Estimates for ideal, clean interfaces

fcc Ni (100) on cubic KTaO3 (100) / surrogate r²SCAN+rVV10 (remark: this method failed a lab check: work of separation) / W_sep 0.52 J/m2
Ir(001) on WC-ended W2C(110) (ζ-Fe2N structure) / surrogate r²SCAN+rVV10 (remark: this method has passed no lab check, and failed one on pairs that react) / W_sep 5.52 J/m2
chalcopyrite MgGeP2 (101) on rhombohedral SrCN2 (11-20) / surrogate r²SCAN+rVV10 / W_sep 1.2 J/m2
I222 Ag2BaSnSe4(010) on Fm-3m Li2S(111) / surrogate r²SCAN+rVV10 / W_sep 0.25 J/m2
F-43m CuCl(110) on R-3m RbLaO2(10-14) / surrogate r²SCAN+rVV10 / W_sep 0.63 J/m2
MoSi2-type TaNi2 (001) on half-Heusler NdPdBi (100) / surrogate r²SCAN+rVV10 (remark: this method failed a lab check: work of separation) / W_sep 2.63 J/m2
cubic ScB12 (110) on ferroelectric orthorhombic ZrO2 (100) / surrogate r²SCAN+rVV10 (remark: this method failed a lab check: work of separation) / W_sep 2.56 J/m2
orthorhombic PdSi (011) on orthorhombic BaSiO3 (001) / surrogate r²SCAN+rVV10 (remark: this method failed a lab check: work of separation) / W_sep 1.26 J/m2
hexagonal Tc (10-11) on tetragonal ZrO2 (001) / surrogate r²SCAN+rVV10 (remark: this method failed a lab check: work of separation) / W_sep 1.87 J/m2
Fm-3m Ca(110) on P-62m Pd2Ge(10-10) / surrogate r²SCAN+rVV10 / W_sep 2.68 J/m2
cubic V3Ge (100) on cubic MgS (100) / surrogate r²SCAN+rVV10 (remark: this method failed a lab check: work of separation) / W_sep 1.17 J/m2
cubic RuSi (100) on tetragonal SnO2 (110) / surrogate r²SCAN+rVV10 / W_sep 1.74 J/m2
orthorhombic V6Si5 (110) on CsCl-type YbPd (111) / surrogate r²SCAN+rVV10 / W_sep 3.48 J/m2
hexagonal Ti (0001) on hexagonal ZrNi3 (0001) / surrogate r²SCAN+rVV10 / W_sep 4.55 J/m2
Pnma Ru4Si3(001) on P63/mmc MgMoN2(0001) / surrogate r²SCAN+rVV10 (remark: this method failed a lab check: work of separation) / W_sep 2.15 J/m2
monoclinic YNbO4 (22-1) on trigonal SrMg2As2 (0001) / surrogate r²SCAN+rVV10 / W_sep 0.97 J/m2